Estimates, from a fitted model

Columns: ML-estimated Young's modulus [GPa]; ML-estimated volume per atom [Å^3]; ML-estimated Debye temperature [K]
Cu$_{0.432}$Mo$_{0.108}$Ta$_{0.22}$V$_{0.24}$C: 303, 10.17, 527
MoOBr$_2$: 44.2, 22.6, 185
SrNiP: 105, 20.1, 322
Ti0.95Hf0.05N: 460, 9.74, 798
Nb$_{0.27}$Co$_{2.73}$: 225, 11.74, 434
SmZn3: 102, 19.18, 295
CScV$_2$: 199, 13.30, 504
Sr$_3$CeCd$_3$Ni$_2$Ge$_5$: 89, 22.1, 252
HfP2O7: 138, 14.17, 485
Rb5Sb8: 20.6, 41.4, 139
Mn$_{3.3}$Ge$_{0.7}$As$_{0.86}$: 125, 14.26, 346
La$_2$Cr$_2$C$_3$: 140, 15.19, 350
MoMn$_2$: 253, 13.00, 441
Al$_{0.9492}$Co$_{0.6108}$Cu$_{0.2618}$Zr$_{0.1782}$: 229, 13.40, 536
Ta$_{0.33}$Fe$_{0.22}$Al$_{0.414}$Ga$_{0.036}$: 262, 14.74, 415
Al0.94Pt3.06 (Pm-3m): 243, 14.52, 290
Sn$_7$Ge$_6$Rh$_{16}$: 174, 15.97, 298
CoBV: 394, 9.58, 672
AlCoCu2: 197, 12.03, 449
cubic InFe$_3$C (Pm$\bar{3}$m): 222, 11.68, 415
tetragonal Sm$_2$CaSc$_2$O$_7$ (I4/mmm): 201, 13.09, 511
KBClNO$_4$: 24.4, 15.19, 273
Sm$_{0.0176}$Ti$_{0.8624}$Al$_{0.8}$Co$_{6.32}$: 184, 11.80, 422
Cr$_2$PSbO$_8$: 201, 11.08, 571
cubic Hf$_{0.68}$Zr$_{0.32}$C (Fm$\bar{3}$m): 426, 12.87, 595
Sr$_{0.17}$Ba$_{0.83}$RuO$_3$: 139, 13.44, 364
HfMoTaTiZrC$_5$: 447, 11.51, 612
TiZnCo$_2$Sb$_2$: 146, 17.35, 331
B$_4$MoNi$_2$: 381, 8.43, 719
Ni0.98Cu0.02: 214, 10.93, 467
Sr2MgPO6: 209, 11.26, 591
orthorhombic Cu$_2$Ga$_{0.02}$Ge$_{0.98}$Se$_3$ (Imm2): 58, 21.7, 247